Surrogate-model predictions

Compound & Functional & Remark & Work of separation [J/m^2] \\
\hline
P6/mmm YCu5(0001) on R-3m B(10-11) & surrogate r2SCAN+rVV10 & this method failed a lab check: work of separation & 4.01 \\
PtSn(10-11) on a SnSe$_2$(0001) substrate & surrogate r2SCAN+rVV10 & this method failed a lab check: work of separation & 1.09 \\
Nb$_4$N$_5$(001) on a Nb(110) substrate & surrogate r2SCAN+rVV10 & - & 3.67 \\
Pm-3m TaIr3(111) on Pm-3m ScPt(111) & surrogate r2SCAN+rVV10 & - & 3.77 \\
Fm-3m Au(111) on Pm-3n V3Sb(110) & surrogate r2SCAN+rVV10 & - & 3.94 \\
Fm-3m CdF2(110) on Pnma Sb2S3(100) & surrogate r2SCAN+rVV10 & - & 0.5 \\
Cmcm Zr3AlN(001) on Pbam Ru5Si3(010) & surrogate r2SCAN+rVV10 & - & 4.17 \\
I41md NbAs(101) on Fm-3m Au(110) & surrogate r2SCAN+rVV10 & - & 2.51 \\
ZnGa$_2$O$_4$(100) on a PtGeSe(010) substrate & surrogate r2SCAN+rVV10 & - & 1.32 \\
Na(100) on a Ca$_2$PI(10-14) substrate & surrogate r2SCAN+rVV10 & this method failed a lab check: work of separation & 0.32 \\
fcc Co(110) on a cubic C(100) substrate & surrogate r2SCAN+rVV10 & this method failed a lab check: work of separation & 5.52 \\
Ru(10-10) on an YCuS$_2$(001) substrate & surrogate r2SCAN+rVV10 & this method failed a lab check: work of separation & 1.46 \\
Pnma PdSi(101) on Pm-3m VRh3(100) & surrogate r2SCAN+rVV10 & - & 3.93 \\
Pnma Sb2S3(100) on F-43m ZnSe(100) & surrogate r2SCAN+rVV10 & - & 0.31 \\
Pm-3m SrHg(110) on P-3m1 Co2AlSi2(0001) & surrogate r2SCAN+rVV10 & - & 1.99 \\
TiIr$_3$(111) on a CuCl(110) substrate & surrogate r2SCAN+rVV10 & this method failed a lab check: work of separation & 1.68 \\
Fe(100) on a RuO$_2$(110) substrate & surrogate r2SCAN+rVV10 & - & 3.16 \\
Fe$_2$B(101) on a BaNb$_4$O$_6$(100) substrate & surrogate r2SCAN+rVV10 & - & 3.41 \\
Ti$_2$N(110) on a WSi$_2$(101) substrate & surrogate r2SCAN+rVV10 & - & 4.58 \\
Al(100) on a CoGe(001) substrate & surrogate r2SCAN+rVV10 & - & 3.58 \\
Im-3m Mo(111) on Pm-3m Ni3Si(111) & surrogate r2SCAN+rVV10 & - & 4.08 \\
P4/nmm BiOF(001) on C2/c BiVO4(010) & surrogate r2SCAN+rVV10 & - & 0.66 \\
Im-3m Mo(100) on P6322 Ni3N(11-21) & surrogate r2SCAN+rVV10 & - & 4.61 \\
AlTi$_4$N$_3$(0001) on a Sr$_4$P$_2$O(001) substrate & surrogate r2SCAN+rVV10 & this method failed a lab check: work of separation & 1.39 \\